According to ML-r2SCAN+rVV10 shifted to the HSE06 gap, C13H16S5 (P21) has a long-wavelength refractive-index anisotropy of 0.3.
According to ML-r2SCAN meta-GGA, Sr2CeO4 (Pbam) has a total infrared intensity of 5325 km/mol.
At the ML-r2SCAN meta-GGA level, Ba2Cu7Sn2GePt6 (Imm2) shows an incompressibility K of 115 GPa.
According to ML-r2SCAN+U, Li2Fe(SeO4)2 (P21/c) (at a temperature of 300 K) has a median lifetime of heat-carrying phonons of 5 ps.